Note: every value here is a machine-learned estimate of the named method's result; none was calculated or measured. Some random noise has been added.

For a system consisting of the first-neighbour pair formed by one Sb atom in place of a host N atom and the C interstitial in wurtzite GaN (remark: all defects neutral), the ML-HSE06 binding energy is 1.18 eV.
For a complex of a single Cu adatom and the Li_W substitutional defect at nearest-neighbour separation in monolayer WS2 (remark: all defects neutral), the ML-HSE06 defect-defect binding energy is about 2.6 eV.
What does ML-HSE06 give for the pair dissociation energy (energy needed to split the neutral pair into isolated neutral defects) of Al substituting for Te as a nearest neighbour of the As-on-Mo substitution in monolayer MoTe2? 1.8 eV.
Turning to zircon, ZrSiO4 containing Sb at a site normally held by O and the Mo interstitial as nearest neighbours, the ML-HSE06 pair binding energy (energy of the isolated neutral defects minus that of the neutral pair) amounts to about 4.2 eV.
For the defect-pair binding energy (all species neutral, positive for attraction) of AlAs containing P on the As sublattice and Cr substituting for Al as nearest neighbours, ML-HSE06 yields 0.71 eV.
ML-HSE06 predicts the defect-pair binding energy (all species neutral, positive for attraction) for a single Sc interstitial next to an interstitial Na atom in hafnon, HfSiO4 to be 0.2 eV.
When the nearest-neighbour configuration of the W-on-Hf substitution and the Te-on-O substitution in monoclinic HfO2 is treated with ML-HSE06, the binding energy (energy released when two neutral defects form a neutral pair) is 0.9 eV.
